Estimates, from a fitted model

The ML-estimated bulk modulus B characteristic of Ti₃Si₀.₃₂Ge₀.₆₈C₂ is 170 GPa.